Estimates, from a fitted model

For each compound: ML-estimated refractive index; ML-estimated static dielectric constant ε(0); ML-estimated thermal conductivity λ [W m⁻¹ K⁻¹]; ML-estimated incompressibility [GPa]
GeO20Sm12, 2.04 18 2.27 146
BrClMg, 1.76 6.3 2.51 22.5
TiSiO4, 2.02 12 6.1 173
Cl4Rb2Sr, 1.54 5.8 1.27 19.2
Cl6PbZn, 1.98 10 0.70 18.8
As2CsO8Ta, 1.75 13 2.51 31.9
Co2F2O, 1.77 8 4.77 120
Sr2Al1.29Mn0.71O5, 1.84 12 2.36 115
ClH4Li2LuO4, 1.61 7.0 2.03 38.5
AsCsO5Sn, 1.74 9 2.44 63
Cl6Li2LuNa, 1.65 7.4 1.15 24.5
Cl5CoK2, 1.68 6.1 1.03 16.3
C2Ca6FeN7, 2.27 14 3.26 80
CsH2NbNd2O7, 1.94 19 0.85 69
O3PrTb, 2.10 24 2.02 148
BiH6Tl (P41212), 2.52 16 1.32 15.9